Estimates for ideal, clean interfaces

hexagonal Ti (10-11) grown on cubic TiRu (100) | ML-predicted r2SCAN+rVV10 | interfacial work of separation: 5.76 J/m²
rhombohedral LaCuO2 (01-12) grown on cubic PbTiO3 (100) | ML-predicted r2SCAN+rVV10 | interfacial work of separation: 1.65 J/m²